hexagonal Sm2O3 (space group P-3m1)
functional: ML-r²SCAN
sub-bandgap reflectance: 0.12

Y8P3Te3Se (space group R-3m)
functional: ML-r2SCAN+rVV10
interband part of Im ε(ω) at a photon energy of 1.5 eV: 8

MnSrF6 (space group P-31c)
functional: ML-r2SCAN+U
energy separation to the next valence band of the same spin: 0.00 eV

Ag8Fe16Zn9Ti2La (space group R3m)
functional: ML-r²SCAN
crystal density: 8.2 g/cm3